Please note that all values here are machine-learned estimates of the indicated method's results, not actual calculations or measurements. Some random noise has been added.

This section concerns H on O's site next to interstitial Pd in tetragonal SrTiO3 (I4/mcm), whose E_b (neutral pair from neutral constituents, energy released on pairing) in surrogate DFT-HSE06 is 3.1 eV.
When hafnium at a substitutional site complexed with the nitrogen interstitial in diamond-cubic germanium is treated with surrogate DFT-HSE06, the complex binding energy (positive = bound) for neutral pair from neutral constituents is 2.5 eV.
According to surrogate DFT-r2SCAN, the relaxed interfacial work of separation for an overlayer of Mo(110) on C-terminated W2C(110) with oxygen at a dose of 3.8e14 cm^-2 at the buried interface (remark: not checked against measurements) equals about 2.5 J m-2.
Estimated relaxed film-substrate work of separation for an interface holding hydrogen impurities at 1.2e15 cm⁻² between CuAu(101) and 4H-type SiC(10-10) (remark: this method failed its lab check) (surrogate r2SCAN+rVV10): 0.5 J m-2.
Surrogate r2SCAN+rVV10 | the Sn(100)/Li2O(111) interface after the addition of 12.0 chlorine atoms per square nanometre (remark: this method failed a lab check: a work of adhesion's change between two substrates) | relaxed adhesion energy (work per area to split the interface, minimized over which surface keeps the impurity) | 0.7 J m-2
The work of separation after relaxation for the Ta(110)/C54-type TiSi2(010) boundary decorated with chlorine at a coverage of 0.19 ML (remark: not checked against measurements), according to surrogate DFT-r2SCAN, is 2.34 J m-2.
For the relaxed separation work for Au(001) in contact with WB(112) across an interface containing fluorine at 11.7 atoms per nm² (remark: this method has passed no lab check, and failed one on pairs that react), the surrogate r2SCAN+rVV10 value is 0.53 J m-2.
Based on surrogate DFT-HSE06, the E_b for neutral pair from neutral constituents (isolated defects minus complex) for the zinc–iron complex (Zn_Si–Fe_i) in zinc-blende Si0.5Ge0.5 (F-43m, cubic, long-range-ordered alloy) is estimated at 1.7 eV.
With surrogate DFT-r2SCAN, the bulk-to-interface transfer energy (dopant energy at the best interface site minus that in the semiconductor) for an interstitial boron atom where V3Si (A15) meets SiGe(100) (remark: an idealized interface) is about -4.00 eV.
Using surrogate DFT-HSE06, we find that the pair binding energy for neutral pair from neutral constituents (energy cost of separating the pair) for the Sr–Ru complex (Sr(Ge)–Ru(i)) in germanium is 1.8 eV.
Within the surrogate DFT-r2SCAN approximation, the dopant segregation energy (best interface site relative to the semiconductor interior, negative if the interface is preferred) for an extra palladium atom between lattice sites at the interface that Si(110) forms with In (remark: an idealized interface) takes the value -2.0 eV.
The table lists the surrogate DFT-r2SCAN relaxed adhesion energy (work per area to split the interface, minimized over which surface keeps the impurity) for CoAl(110) bonded to C54-type TiSi2(001) with 3.8e14 carbon atoms per square centimetre in between (remark: not checked against measurements) as 2.6 J m-2.
Our surrogate DFT-HSE06 estimate of the pair binding energy (neutral pair from neutral constituents, energy released on pairing) for the Bi_Si-Hf_Si complex in diamond cubic silicon is 1.42 eV.
The surrogate DFT-r2SCAN number for the dopant segregation energy (best interface site relative to the semiconductor interior, negative if the interface is preferred) of the Li_i defect in the interfacial region of Ir2Si (Co2Si type)/Si(110) (remark: an idealized interface) is -0.70 eV.
For reference, the surrogate DFT-HSE06 pair binding energy (neutral defects, energy cost of separating the pair) for H on O's site next to interstitial H in ceria (CeO2) (Fm-3m) is 2.3 eV.
Modelling Fe(110) on Ni2B(101) with 2.4 atoms of nitrogen per square nanometre trapped beneath the film (remark: this method has passed no lab check, and failed one on pairs that react) with surrogate r2SCAN+rVV10, one finds that the interfacial work of separation (both surfaces relaxed, impurity retained by the one that binds it more strongly) is 4.0 J m-2.
The surrogate DFT-HSE06 data give the pairing energy (positive = bound) for neutral pair from neutral constituents for the O vacancy paired with an interstitial Cl atom in rutile TiO2 (P4_2/mnm) as 6.3 eV.
